These calculated values have been blurred a little, so none is exact

α-quartz SiO2, C_Si substitutional defect paired with N at a site normally held by O at nearest-neighbour distance | approximate HSE06 (remark: C_Si–N_O(+2) has rearranged away from the named sites; the host may rearrange around C_Si–N_O(+1)) | ε(+2/+1) measured down from the conduction band edge 7.07 eV
silicon, nearest-neighbour pair of a single H interstitial and Pt at a site normally held by Si | approximate HSE06 | transition level above valence band (0/-1) 0.89 eV
beta-Si3N4, substitutional carbon on the nitrogen sublattice | approximate HSE06 | ε(+1/0) − E_V 0.83 eV
HfO2 (Pca21), F on O's site next to Y on Hf's site | approximate HSE06 | transition level above valence band (0/-2) 5.75 eV
4H-SiC, Ge-on-Si substitution next to a vanadium-on-Si substitution | approximate HSE06 | binding energy (positive if they attract) (Ge_Si(0) + vanadium_Si(0) → Ge_Si–vanadium_Si(0)) -0.14 eV
InGaAs2 (P-4m2), Zn on interstitial sites carrying total charge +2, ordered zinc-blende | approximate r2SCAN | activation energy for migration (within the (0 0 1) plane) 0.42 eV
HfZrO4 (Pc), single Sc atom replacing Hf directly beside Si on the Hf sublattice, an ordered alloy | approximate HSE06 | Fermi-level-dependent binding energy at mid-gap -0.08 eV
CaF2 (Fm-3m), complex of a vacancy on the Ca sublattice and the Y_Ca substitutional defect at nearest-neighbour separation | approximate HSE06 (remark: the host may rearrange around v_Ca(0)) | E_B (neutral) 8.62 eV
wurtzite GaN (P63mc), Ca on the Ga site paired with substitutional In on the Ga sublattice | approximate HSE06 | distance of the 0/-1 level below the conduction band 2.73 eV
zinc-blende ZnS (F-43m), vacancy on the Zn sublattice immediately neighbouring the Na-on-Zn substitution | approximate HSE06 (remark: Na_Zn–v_Zn can rearrange into a lower defect) | thermodynamic -1/-3 level above the valence band 2.08 eV
TiO2 (P42/mnm), C_O-V_O pair in charge state 0, rutile | approximate HSE06 (remark: The test that the top is a first-order saddle didn't settle) | migration barrier (in all three dimensions) 1.37 eV
hexagonal BN, C_B-N_B complex | approximate HSE06 | location of ε(0/-1) above the valence band edge 4.53 eV
α-Al2O3, substitutional La on the Al site directly beside the C-on-Al substitution | approximate HSE06 (remark: C_Al–La_Al(-4) has rearranged away from the named sites; the host may rearrange around C_Al–La_Al(-4); C_Al–La_Al(-4) may not be converged; C_Al–La_Al(-5) can rearrange into a lower defect; C_Al–La_Al(-5) has rearranged away from the named sites; the host may rearrange around C_Al–La_Al(-5); C_Al–La_Al(-5) may not be converged) | -4/-5 ionization level above the VBM 6.75 eV
Ga2O3 (C2/m), +3 state of In_int, β-phase | approximate r2SCAN (remark: In r2SCAN a form with the displaced host atom further from the guest, or the host further rearranged, lies up to 0.2 eV below the lowest compact form) | migration barrier (along [0 1 0]) 0.68 eV
wurtzite AlN, empty N lattice site with Y occupying one Al site as its nearest neighbour | approximate HSE06 | transition level above valence band (+3/+2) 0.26 eV
monoclinic ZrO2, complex of Sc replacing a Zr atom and an extra, interstitial H atom | approximate HSE06 | complex binding energy, Sc_Zr(-1) + H_i(+1) → Sc_Zr–H_i(0) 0.56 eV